Estimates, from a fitted model

For each compound: ML-estimated band gap [electron volts]; ML-estimated thermal conductivity [W/(cm K)]; ML-estimated formation enthalpy [eV/atom]; ML-estimated Debye temperature θ_D [K]
Na2TiO3: 4.18 0.0285 -2.68 469
Nd2SiO5: 5.95 0.0276 -3.66 418
K2TeBr4I2: 1.70 0.00468 -1.00 127
Bi1.9Sc0.1Se3: 0.47 0.0081 -0.37 176
Fe9Si4I8O: 1.54 0.0179 -0.35 179
MgCuCrSe3: 0.96 0.0108 -0.81 249
Mo0.82W0.18S0.1Se1.9: 1.57 0.189 -0.76 258
Ba2.7BiFe0.3N0.94O0.04: 0.37 0.0072 -0.94 150
cubic Zn0.21Mg0.79Ga2O4 [Fd-3m]: 5.21 0.090 -2.47 607
FeAg2SnSe4: 1.02 0.0072 -0.31 179
orthorhombic Dy3SbS6 [Cmc21]: 1.90 0.0089 -1.79 266
Ba3Bi1.25Nb0.75TeO9: 2.57 0.0083 -2.36 299
Ag2Al2SiSe6: 2.72 0.0050 -0.70 215
triclinic FeSbSe3 [P-1]: 0.60 0.0178 -0.31 190
Sr4Ge3S9Cl2: 2.92 0.0096 -1.57 256
Ba3Se4: 1.75 0.0081 -1.98 181
Yb0.92Nb0.08Bi2Se4: 0.49 0.0074 -0.81 166
Na0.2Li0.8ScSi2O6: 6.89 0.052 -3.28 675
Ba5Sm8Cd4O21: 3.98 0.0159 -3.08 339
ZnSe0.91O0.09: 2.39 0.0483 -0.89 277
NaSr2Ta3O10: 3.92 0.0175 -3.14 416
Na3WO4F: 5.07 0.0184 -2.43 324
SrBi4Te7: 0.29 0.0091 -0.43 157
AgBTe2 [I-42d]: 2.14 0.0201 0.06 195
Dy0.2Cr0.8Cu3S4: 0.95 0.0242 -0.55 287
Ca2Sc3I13: 3.00 0.0076 -1.51 128
Ba2Tb2Sn2S9: 2.30 0.0091 -1.70 245
SrScLiSb3: 0.33 0.0317 -0.92 233
MgHf0.04Ti0.96O3: 4.09 0.051 -3.27 673
CsPbI1.86Cl1.14: 2.06 0.00277 -1.29 116
In2O2.92As0.08: 3.26 0.077 -1.88 410
SrPb0.83Zr0.17O3: 2.23 0.0150 -2.23 367